{"compound": "Mg14Zr3V2O22(1 0 -1)", "space_group": "P-1", "system": "from the bulk band edges", "method": "ML-r²SCAN+U", "electron affinity [eV]": 0.8}